# ML estimates for possibly hypothetical materials (not simulated directly)

| crystal | space group | method | largest phonon band gap [cm-1] |
|---|---|---|---|
| SrSn₃Nb₈O₂₄ | C2 | ML-r2SCAN meta-GGA | 18 |
| Ca₂CoMnO₆ | Cmc2₁ | ML-r2SCAN+U | 24 |
| Ac2MnTiO6 | P21/c | ML-r2SCAN+U | 36 |
| SrCrO₃ | P2₁/m | ML-r2SCAN+U | 27 |
| CaAu | Pm3̄m | ML-r2SCAN meta-GGA | 20 |
| Sb₂SO₂ | R3m | ML-r2SCAN+rVV10 | 30 |
| HoScTe₃ | Pnma | ML-r2SCAN meta-GGA | 14 |
| Sr2VO4Cl | Pbcm | ML-r2SCAN meta-GGA | 336 |
| KEuMgO₃ | C2/m | ML-r2SCAN meta-GGA | 13 |
| Pb2GeS4 | Imma | ML-r2SCAN meta-GGA | 20 |
| TiPbMnO4 | Imma | ML-r2SCAN+U | 4 |
| Ta₂Ir₂InSb | I4̄2d | ML-r2SCAN meta-GGA | 0 |
| Li₂In₂PbS₆ | Cc | ML-r2SCAN meta-GGA | 25 |
| LiGdBr₄ | I4₁/a | ML-r2SCAN meta-GGA | 67 |
| Al2Te2Se | P-1 | ML-r2SCAN meta-GGA | 66 |
| CaCdS₂ | Pna2₁ | ML-r2SCAN+rVV10 | 17 |
| CaHf₇Fe₇Co₂Sb₇O₄₆ | P1̄ | ML-r2SCAN meta-GGA | 4 |
| WPt | Pm-3m | ML-r2SCAN meta-GGA | 0 |
| YbSi₂ | Fd3̄m | ML-r2SCAN meta-GGA | 54 |
| Ba₂TeS | R3̄m | ML-r2SCAN+rVV10 | 4 |
| TlPb2Br5 | I4/mcm | ML-r2SCAN+rVV10 | 5 |
| Tm(OH)₂Br | P2₁/m | ML-r2SCAN+rVV10 | 2698 |
| CuPb₂As₃ | Cc | ML-r2SCAN+rVV10 | 18 |
| ZnNbF₆ | I4/m | ML-r2SCAN meta-GGA | 38 |